the junction between AlN and Zn<sub>0.9375</sub>Mg<sub>0.0625</sub>O, strained to AlSb (0001) was studied in ML-HSE06 with spin–orbit coupling (remark: this method failed a lab check), where its E<sub>c</sub>(Mg<sub>0.0625</sub>Zn<sub>0.9375</sub>O) - E<sub>c</sub>(AlN) equals -1.32 eV.
the junction between AlP<sub>0.25</sub>As<sub>0.75</sub> and InP<sub>0.5</sub>As<sub>0.5</sub>, strained to InP (001) was studied in ML-HSE06 with spin–orbit coupling (remark: this method failed a lab check), where its E<sub>c</sub>(InAs<sub>0.5</sub>P<sub>0.5</sub>) - E<sub>c</sub>(AlAs<sub>0.75</sub>P<sub>0.25</sub>) equals -0.42 eV.